These calculated values have been blurred a little, so none is exact

We ran approximate HSE06 on Si on the Hf sublattice as a nearest neighbour of Si on the Hf sublattice in hafnon, HfSiO4 (remark: the host may rearrange around Si_Hf(+2)) and found that its binding energy of the +3 complex is 1.48 eV.
We ran approximate HSE06 on a complex of Ge in place of one Si atom and a missing Si atom in 4H-SiC (remark: Ge_Si–v_Si can rearrange into a lower defect; v_Si can rearrange into a lower defect) and found that its complex binding energy, Ge_Si(0) + v_Si(-2) → Ge_Si–v_Si(-2) is -0.06 eV.